Throughout this document, values are a machine-learned model's estimates of what the named functional would produce, not calculations or measurements. Some random noise has been added.

Estimated r2SCAN best-site segregation energy (interface minus semiconductor interior) for one In atom in place of a host Si atom at the SiGe(001) face beneath a layer of Eu (bcc) (remark: an idealized interface): -1.1 eV.
The estimated r2SCAN value of the minimum segregation energy (interface minus semiconductor interior, at the most favourable site) for Zn at an interstitial site at an interface site in the Ti2Ga3/Si(111) stack (remark: an idealized interface) is -2.67 eV.
For a system consisting of B at a site normally held by Si at the boundary between Si(111) and a film of Y3Ge5 (remark: an idealized interface), the estimated r2SCAN energy of segregation (dopant at the optimal interface site minus dopant in the semiconductor) is -0.3 eV.
The estimated r2SCAN data give the bulk-to-interface transfer energy (dopant energy at the best interface site minus that in the semiconductor) for the Zr_i defect where Co (hcp) meets Ge(110) (remark: an idealized interface) as -3.5 eV.
We report the estimated r2SCAN segregation energy per atom (most stable interface position minus a position inside the semiconductor) for the Yb3Ge5/Si(111) interface with Hf at an interstitial site (remark: an idealized interface) as -0.7 eV.
